Surrogate-model predictions

* Nb(110) on Ta2C(01-11): estimated r2SCAN+rVV10 interfacial work of separation 4.3 J/m²
* Cmc21 Ge2ON2(100) on P-4m2 InGaSb2(100) [zincblende (110)]: estimated r2SCAN+rVV10 interfacial work of separation 1.9 J/m²
* LaS(100) on hexagonal CdSe(10-10): estimated r2SCAN+rVV10 (remark: this method failed a lab check: work of separation) interfacial work of separation 0.9 J/m²
* TiRu(111) on ZrSiSe(001): estimated r2SCAN+rVV10 interfacial work of separation 2.2 J/m²
* Co2AlSi2(0001) on CrSb(10-10): estimated r2SCAN+rVV10 interfacial work of separation 1.8 J/m²
* PtSi(100) on TbN(100): estimated r2SCAN+rVV10 (remark: this method failed a lab check: work of separation) interfacial work of separation 2.5 J/m²
* Fe3C(010) on Ti2AlN(0001): estimated r2SCAN+rVV10 interfacial work of separation 4.9 J/m²
* NbGa3(101) on Al(111): estimated r2SCAN+rVV10 interfacial work of separation 2.5 J/m²
* Fm-3m Cu(100) on Fm-3m NaH(100): estimated r2SCAN+rVV10 (remark: this method failed a lab check: work of separation) interfacial work of separation 0.9 J/m²
* MgBr2(0001) on BeS(110): estimated r2SCAN+rVV10 interfacial work of separation 0.2 J/m²
* P4/mmm BaNb4O6(001) on P63/mmc PtSn(10-10): estimated r2SCAN+rVV10 interfacial work of separation 1.1 J/m²
* I4/mmm TiAl3(112) on R-3c NdAlO3(10-14): estimated r2SCAN+rVV10 (remark: this method failed a lab check: work of separation) interfacial work of separation 1.5 J/m²